Values estimated by a neural network for materials that may not exist (not simulated directly)

ML-r2SCAN+U run on Ba₂Cu₂FeF₁₂ (space group P1̄), point defect Vac_{F}⁰, μ_F at the F-rich limit finished: defect formation energy = 1.85 eV
ML-r²SCAN run on Na₂BeSnS₄ (space group I4̄), point defect Vac_{S}⁰, μ_S at the S-rich limit finished: defect formation energy = 1.83 eV
ML-r2SCAN+rVV10 run on TlMnScTe₃ (space group Cmcm), point defect Vac_{Mn}⁰, μ_Mn at the Mn-rich limit finished: defect formation energy = 1.57 eV
ML-r²SCAN run on OsRh2H6 (space group R-3), neutral Os vacancy, Os-rich finished: defect formation energy = -0.32 eV
ML-r²SCAN run on Li17Mg15N16 (space group I-43m), neutral N vacancy, N-rich finished: defect formation energy = 0.94 eV
ML-r²SCAN run on CsAg₂VSe₃S (space group P1), point defect Va_{Se}⁰, μ_Se at the Se-rich limit finished: defect formation energy = 1.85 eV
ML-r²SCAN run on lead nickel vanadate (space group R3̄), point defect Va_{V}⁰, μ_V at the V-rich limit finished: defect formation energy = 11.64 eV
ML-r2SCANh run on Rb₄Be₃Ta₃O₁₂Cl (space group P4̄3n), point defect Vac_{O}⁰, μ_O at the O-rich limit finished: defect formation energy = 6.27 eV
ML-r²SCAN run on Sc₂B₃C (space group Pmm2), point defect Vac_{Sc}⁰, μ_Sc at the Sc-rich limit finished: defect formation energy = 5.03 eV
ML-r²SCAN run on UMoB₂ (space group Pnma), point defect Vac_{Mo}⁰, μ_Mo at the Mo-rich limit finished: defect formation energy = 3.01 eV
ML-r²SCAN run on CaAuScSe₃ (space group P2₁/m), point defect Vac_{Au}⁰, μ_Au at the Au-rich limit finished: defect formation energy = 0.24 eV
ML-r²SCAN run on TaCr2Cu (space group I4/mmm), neutral Cu vacancy, Cu-rich finished: defect formation energy = 1.82 eV
ML-r²SCAN run on Mn2Nb4Cr13Fe2 (space group Ibam), neutral Cr vacancy, Cr-rich finished: defect formation energy = 1.67 eV
ML-r²SCAN run on RhZn₂InS₄ (space group I4̄2m), point defect Vac_{Rh}⁰, μ_Rh at the Rh-rich limit finished: defect formation energy = 0.31 eV
ML-r²SCAN run on Nb₇Al₃N₂ (space group Cmmm), point defect Vac_{Al}⁰, μ_Al at the Al-rich limit finished: defect formation energy = 2.83 eV
ML-r²SCAN run on KSc(CO₃)₂ (space group R3̄c), point defect Vac_{O}⁰, μ_O at the O-rich limit finished: defect formation energy = 4.72 eV
ML-r²SCAN run on ZnIn2Te4 (space group I-4), neutral Te vacancy, Te-rich finished: defect formation energy = 1.98 eV
ML-r²SCAN run on Ca₈Cu₃N₈ (space group C2/m), point defect Vac_{N}⁰, μ_N at the N-rich limit finished: defect formation energy = 0.47 eV
ML-r2SCAN+rVV10 run on Ag₂BeSnTe₄ (space group I4̄), point defect Vac_{Be}⁰, μ_Be at the Be-rich limit finished: defect formation energy = 1.56 eV
ML-r²SCAN run on AcCuOTe (space group P4/nmm), point defect Vac_{Cu}⁰, μ_Cu at the Cu-rich limit finished: defect formation energy = -0.17 eV
ML-r²SCAN run on palladium silicide (space group Pnma), point defect Vac_{Pd}⁰, μ_Pd at the Pd-rich limit finished: defect formation energy = 1.65 eV
ML-r²SCAN run on V₃GaFeB₃ (space group R3̄m), point defect Va_{B}⁰, μ_B at the B-rich limit finished: defect formation energy = 2.17 eV
ML-r2SCAN+U run on Fe₄W₂O₉ (space group C2/c), point defect Vac_{W}⁰, μ_W at the W-rich limit finished: defect formation energy = 2.83 eV
ML-r2SCAN+rVV10 run on Cr3Ga3Te4O2 (space group C2), neutral Cr vacancy, Cr-rich finished: defect formation energy = 0.78 eV
ML-r²SCAN run on MgFeSn₄ (space group I4/mcm), point defect Vac_{Sn}⁰, μ_Sn at the Sn-rich limit finished: defect formation energy = 0.66 eV
ML-r²SCAN run on SrPd₂Sn₂ (space group I4/mmm), point defect Vac_{Sr}⁰, μ_Sr at the Sr-rich limit finished: defect formation energy = 3.47 eV
ML-r²SCAN run on Al(SeO₄)F (space group P1̄), point defect Vac_{O}⁰, μ_O at the O-rich limit finished: defect formation energy = 1.65 eV
ML-r2SCAN+U run on cubic SrCuO₃, point defect Vac_{O}⁰, μ_O at the O-rich limit finished: defect formation energy = -0.27 eV
ML-r²SCAN run on Mg₉AlCd₄RhO₁₆ (space group P1̄), point defect Vac_{O}⁰, μ_O at the O-rich limit finished: defect formation energy = 4.27 eV
ML-r2SCAN+rVV10 run on In₄AsTe₃ (space group I4/mmm), point defect Vac_{In}⁰, μ_In at the In-rich limit finished: defect formation energy = 0.26 eV
ML-r2SCAN+rVV10 run on Ca₃AlSb₃ (space group Cmce), point defect Vac_{Al}⁰, μ_Al at the Al-rich limit finished: defect formation energy = 2.06 eV
ML-r2SCAN+rVV10 run on Rb₆Pr₄Ge₃Pt₂S₁₉ (space group C2/c), point defect Vac_{Rb}⁰, μ_Rb at the Rb-rich limit finished: defect formation energy = 3.81 eV